A fitted model's guesses for materials that may not exist (not simulated directly).

ML-r2SCAN run on Cu7Mn11O24 [P1] finished: heat of formation = -1.61 eV per atom
ML-r2SCAN run on BaLi2GeS4 [I222] finished: heat of formation = -1.43 eV per atom
ML-r2SCAN run on Ca3Ti4Ta4O21 [P3c1] finished: heat of formation = -3.29 eV per atom
ML-r2SCAN+rVV10 run on EuOCl (europium oxychloride) [P4/nmm] finished: heat of formation = -3.06 eV per atom
ML-r2SCAN+rVV10 run on ScPSe3 [R-3] finished: heat of formation = -0.97 eV per atom
ML-r2SCAN+rVV10 run on LiMg2InSe4 [Pmn2_1] finished: heat of formation = -1.24 eV per atom
ML-r2SCAN run on La3Ti3B12W4C [P-1] finished: heat of formation = -0.60 eV per atom
ML-r2SCAN+U run on YMgCuAs2O10 [P-1] finished: heat of formation = -1.90 eV per atom
ML-r2SCAN run on Lu3GaN2 [P6_3/mmc] finished: heat of formation = -1.52 eV per atom
ML-r2SCAN run on KAgAlO6 [P-1] finished: heat of formation = -1.15 eV per atom
ML-r2SCAN run on CoIn2AlO6 [Amm2] finished: heat of formation = -2.01 eV per atom
ML-r2SCAN run on Y2Pt3AuSi4 [P-4m2] finished: heat of formation = -1.04 eV per atom
ML-r2SCAN+U run on CaCe2NdAl3SiSe12 [C2/c] finished: heat of formation = -1.57 eV per atom
ML-r2SCAN run on Ba4RhIn [C2/c] finished: heat of formation = -0.32 eV per atom
ML-r2SCAN+U run on RbCa2Mg4Mn15O28 [Fmmm] finished: heat of formation = -2.32 eV per atom
ML-r2SCAN run on BaIr2Ga9 [P6/mmm] finished: heat of formation = -0.48 eV per atom
ML-r2SCAN run on PrZn2P2 [P-3m1] finished: heat of formation = -0.84 eV per atom
ML-r2SCAN+U run on TlGa2PuBr6 [P4/nmm] finished: heat of formation = -1.18 eV per atom
ML-r2SCAN run on W2MnCoB2 [Pmc2_1] finished: heat of formation = -0.34 eV per atom
ML-r2SCAN+U+rVV10 run on GaNbO2F4 [Pc] finished: heat of formation = -2.97 eV per atom
ML-r2SCAN+rVV10 run on ZnMn2F6 [P4_2/mnm] finished: heat of formation = -2.82 eV per atom
ML-r2SCAN run on Mg3Zn3Cd2S8 [Fdd2] finished: heat of formation = -1.17 eV per atom
ML-r2SCANh run on Rb2Bi12Rh2Se11S11 [Pmc21] finished: heat of formation = -0.57 eV per atom
ML-r2SCAN+rVV10 run on C13H11N3O2Os [P-1] finished: heat of formation = -0.08 eV per atom
ML-r2SCAN run on Zr6NiIr5 [Immm] finished: heat of formation = -0.81 eV per atom
ML-r2SCAN run on La10Zn7Ag11 [Cm] finished: heat of formation = -0.29 eV per atom
ML-r2SCAN run on Ag2TeSeS2 [Cc] finished: heat of formation = -0.06 eV per atom
ML-r2SCAN run on Na4Be2Cd3Ir2O13 [R-3m] finished: heat of formation = -1.49 eV per atom
ML-r2SCAN+rVV10 run on Sr12AlGa3As12 [C2/c] finished: heat of formation = -1.23 eV per atom
ML-r2SCAN run on HfNb2C3 [I4/mmm] finished: heat of formation = -0.80 eV per atom
ML-r2SCAN run on ScZr2Ir3 [P4/mmm] finished: heat of formation = -0.95 eV per atom
ML-r2SCAN+rVV10 run on Gd9H6EuMo3O7 [P-1] finished: heat of formation = -1.89 eV per atom